ML-DFT (r2SCAN) predicts that ScV7O12 (P21/c) has a directionally averaged lattice thermal conductivity κl at 300 K for a monoisotopic composition (Peierls–Boltzmann equation, r2SCAN) of 8 W/(m K).
ML-DFT (r2SCAN) gives Zr₅Sc₄ (I4/mmm) a shear modulus μ of 32 GPa.
ML-DFT (r2SCAN) predicts that Sn₃Sr on top of a-Al₂O₃ (remark: a learned potential made the glass) has a work per unit area to separate the interface without relaxation of 1.2 J m-2.
ML-DFT (r2SCAN) predicts that Ta₉Sb₃N₄O₂₄ (Cm) has an estimated E_gap of 2.5 eV.